{"formula": "film of Cu6Sn5(001) on lithium(100)", "xc": "ML-r2SCAN+rVV10", "remark": "this method failed a lab check", "separation work [J m-2]": 1.85}
{"formula": "V3Pd on CdTe(001)", "xc": "ML-r2SCAN", "energy per unit interface area [J m-2]": 0.94}
{"formula": "orthorhombic CoCu2O6Te", "sg": "I2_12_12_1, no. 24", "xc": "ML-r2SCAN+U", "bulk modulus K [GPa]": 159}
{"formula": "monoclinic F4Fe2O", "sg": "P2_1/c, no. 14", "xc": "ML-r2SCAN+U", "hole mass [m_0]": 5.8}
{"formula": "GaAsSb (Sb fraction 0.875)/ZnMgSe (Zn fraction 0.125) grown on GaSb(001)", "xc": "ML-HSE06 + SOC", "remark": "this method failed a lab check", "CBO (Zn0.125Mg0.875Se relative to GaAs0.125Sb0.875) [eV]": 0.39}
{"formula": "tetragonal LiUO2(PO4)·4H2O", "sg": "P4/n, no. 85", "xc": "ML-r2SCAN and r2SCAN+rVV10", "total (electronic + ionic) dielectric constant": 5.85}
{"formula": "GaAsP (P fraction 0.125)/AlGaAs (Al fraction 0.875) grown on GaAs0.875Sb0.125(001)", "xc": "ML-HSE06 + SOC", "remark": "this method failed a lab check", "CBO (Al0.875Ga0.125As relative to GaAs0.875P0.125) [eV]": 0.17}
{"formula": "CdMgSe (Cd fraction 0.75)/In0.625Al0.375As0.75Sb0.25 grown on ZnTe(110)", "xc": "ML-HSE06 + SOC", "remark": "this method failed a lab check", "CBO (In0.625Al0.375As0.75Sb0.25 relative to Cd0.75Mg0.25Se) [eV]": 0.06}